Approximate values: calculated results with some random noise added.

Modelling Pb substituting for Ge or Si at the Ge/Si(110) heterointerface (impurity sheet density 0.8×10¹⁴ cm⁻²) with approximate DFT-r2SCAN, one finds that the segregation energy (from the interior of Ge) is 0.03 eV.
Q: What is the approximate DFT-HSE06 segregation energy (from the interior of GaN) for Mg incorporated on Al or Ga sites at the Al0.25Ga0.75N/GaN(0001) heterojunction interface (impurity sheet density 2.85×10¹⁴ cm⁻²)? A: about 0.02 eV.
Going by approximate DFT-HSE06, the segregation energy (from the interior of Ge) for B in place of Ge or Si at the interface of Ge on Si(111) (1.95×10¹⁴ per cm²) should be about 0.16 eV.
For Sb substituting for Ge or Si at the Ge/Si(110) heterointerface (impurity sheet density 1.59×10¹⁴ cm⁻²), the segregation energy (from the interior of Si) at the approximate DFT-r2SCAN level of theory is -0.01 eV.
For the segregation energy (from the interior of Al0.25Ga0.75N) for the Al0.25Ga0.75N/GaN(0001) heterostructure with an interfacial N atom replaced by As (impurity sheet density 2.85×10¹⁴ cm⁻²), the approximate DFT-HSE06 value is about -0.4 eV.
Entry for Zn incorporated on Al or Ga sites at the Al0.5Ga0.5As/GaAs(001) heterojunction interface (impurity sheet density 1.56×10¹⁴ cm⁻²): approximate DFT-HSE06 segregation energy (from the interior of Al0.5Ga0.5As) = -0.11 eV.
Within the approximate DFT-r2SCAN approximation, the segregation energy (from the interior of Si) for GaP on Si(001) with Zn incorporated on Si sites at the interface (impurity sheet density 1.69×10¹⁴ cm⁻²) takes the value -0.84 eV.
In this work, the segregation energy (from the interior of Si) for Al in place of Ge or Si at the interface of Si0.75Ge0.25 on Si(001) (0.84×10¹⁴ per cm²) (remark: the alloy is an ordered stand-in) at the approximate DFT-r2SCAN level is -0.11 eV.
Approximate DFT-r2SCAN segregation energy (from the interior of Al0.5Ga0.5As) for Sc incorporated on Al or Ga sites at the Al0.5Ga0.5As/GaAs(001) heterojunction interface (impurity sheet density 1.56×10¹⁴ cm⁻²): 0.05 eV.
Question: For Sn incorporated on Ga or In sites at the In0.5Ga0.5P/GaAs(001) heterojunction interface (impurity sheet density 1.56×10¹⁴ cm⁻²), what is the segregation energy (from the interior of GaAs) in approximate DFT-HSE06? Answer: about -0.1 eV.
Based on approximate DFT-r2SCAN, the segregation energy (from the interior of In0.5Al0.5As) for interstitial F at the In0.5Al0.5As/In0.5Ga0.5As(001) interface (impurity sheet density 1.44×10¹⁴ cm⁻²) is estimated at -0.08 eV.
Next is interstitial F at the In0.25Ga0.75As/GaAs(001) interface (impurity sheet density 1.56×10¹⁴ cm⁻²), where approximate DFT-r2SCAN puts the segregation energy (from the interior of In0.25Ga0.75As) at about -0.04 eV.
Entry for GaAs on Ge(110) with Mg incorporated on Ge sites at the interface (impurity sheet density 1.46×10¹⁴ cm⁻²): approximate DFT-r2SCAN segregation energy (from the interior of Ge) = about -0.41 eV.
Turning to P in place of As at the interface of AlAs on GaAs(001) (1.56×10¹⁴ per cm²), the approximate DFT-r2SCAN segregation energy (from the interior of AlAs) amounts to about 0.0 eV.
The segregation energy (from the interior of In0.5Al0.5As) that approximate DFT-r2SCAN assigns to interstitial F at the In0.5Al0.5As/InP(001) interface (impurity sheet density 1.43×10¹⁴ cm⁻²) is about 0.0 eV.
With the approximate DFT-HSE06 functional, the segregation energy (from the interior of In0.5Ga0.5P) for B substituting for Al, Ga or In at the In0.5Al0.5P/In0.5Ga0.5P(001) interface (impurity sheet density 1.55×10¹⁴ cm⁻²) works out to about 0.04 eV.
